Learned estimates of DFT results (not simulated directly)

- orthorhombic MoP2 (111) on a rhombohedral NiTiO3 (0001) substrate: ML-r2SCAN+rVV10 with HSE06 band edges (remark: this method failed a lab check) φ_Bn 1.65 eV
- NaCl-type TbTe (100) on a cubic C (111) substrate: ML-r2SCAN+rVV10 with HSE06 band edges (remark: this method failed a lab check; 4f levels left out) φ_Bn 4.13 eV
- I4/mmm TiH2(101) on Pmc21 AlGaN2(100) [wurtzite (11-20)]: ML-r2SCAN+rVV10 with HSE06 band edges (remark: this method failed a lab check) φ_Bn 1.68 eV
- Fm-3m Au(111) on Pnma PbCl2(100): ML-r2SCAN+rVV10 with HSE06 band edges (remark: this method failed a lab check) φ_Bn 1.59 eV
- NaCl-type NdS (100) on a monoclinic MgWO4 (010) substrate: ML-r2SCAN+rVV10 with HSE06 band edges (remark: this method failed a lab check; 4f levels left out) φ_Bn 0.30 eV
- tetragonal TaP (001) on an orthorhombic BaI2 (100) substrate: ML-r2SCAN+rVV10 with HSE06 band edges (remark: this method failed a lab check) φ_Bn 1.27 eV
- Fm-3m LaMg3(100) on P2/c YTaO4(001): ML-r2SCAN+rVV10 with HSE06 band edges (remark: this method failed a lab check) φ_Bn 0.69 eV
- monoclinic Nb2Se3 (10-1) on an orthorhombic LaLuO3 (100) substrate: ML-r2SCAN+rVV10 with HSE06 band edges (remark: this method failed a lab check) φ_Bn 3.76 eV
- body-centered cubic Mo (110) on a tetragonal HgCdTe2 (100) [zincblende (110)] substrate: ML-r2SCAN+rVV10 with HSE06 band edges (remark: this method failed a lab check) φ_Bn -0.57 eV
- monoclinic TaSe3 (001) on a monoclinic Sb2AsS2 (20-1) substrate: ML-r2SCAN+rVV10 with HSE06 band edges (remark: this method failed a lab check) φ_Bn 0.68 eV
- I41md NbP(001) on F-43m CdS(110): ML-r2SCAN+rVV10 with HSE06 band edges (remark: this method failed a lab check) φ_Bn 0.17 eV
- Fm-3m Ir(111) on Fdd2 Sr3P4(110): ML-r2SCAN+rVV10 with HSE06 band edges (remark: this method failed a lab check) φ_Bn 0.68 eV
- hexagonal Ta2AlC (0001) on a B1 MgO (100) substrate, lattice match 2: ML-r2SCAN+rVV10 with HSE06 band edges (remark: this method failed a lab check) φ_Bn 2.86 eV
- L12 NbRh3 (111) on a CaFe2O4-type SrY2O4 (100) substrate: ML-r2SCAN+rVV10 with HSE06 band edges (remark: this method failed a lab check) φ_Bn 2.44 eV
- hexagonal PtSn (10-10) on a cubic ThO2 (110) substrate: ML-r2SCAN+rVV10 with HSE06 band edges (remark: this method failed a lab check) φ_Bn 2.60 eV
- orthorhombic perovskite SrRuO3 (100) on a monoclinic ZrO2 (11-1) substrate: ML-r2SCAN+rVV10 with HSE06 band edges (remark: this method failed a lab check) φ_Bn 2.46 eV
- body-centered cubic Nb (110) on a cubic ScAuSn (110) substrate: ML-r2SCAN+rVV10 with HSE06 band edges (remark: this method failed a lab check) φ_Bn 0.22 eV
- hexagonal Ho (10-10) on a tetragonal Sr2TiO4 (001) substrate: ML-r2SCAN+rVV10 with HSE06 band edges (remark: this method failed a lab check; 4f levels left out) φ_Bn -0.09 eV
- P63/mmc Ti2GaC(0001) on F-43m NbFeSb(110): ML-r2SCAN+rVV10 with HSE06 band edges (remark: this method failed a lab check) φ_Bn 0.48 eV
- Pm-3m SrTl(110) on P63/m Si3N4(10-10): ML-r2SCAN+rVV10 with HSE06 band edges (remark: this method failed a lab check) φ_Bn 3.51 eV
- cubic HfC (100) on a cubic GaP (100) substrate: ML-r2SCAN+rVV10 with HSE06 band edges (remark: this method failed a lab check) φ_Bn 1.66 eV
- tetragonal Hf2Si (211) on a trigonal SnS2 (0001) substrate: ML-r2SCAN+rVV10 with HSE06 band edges (remark: this method failed a lab check) φ_Bn 0.66 eV
- trigonal Ta2C (01-11) on a cubic BaSnO3 (100) substrate: ML-r2SCAN+rVV10 with HSE06 band edges (remark: this method failed a lab check) φ_Bn -0.65 eV
- I41md NbP(001) on Pm-3m CsAu(110): ML-r2SCAN+rVV10 with HSE06 band edges (remark: this method failed a lab check) φ_Bn -0.06 eV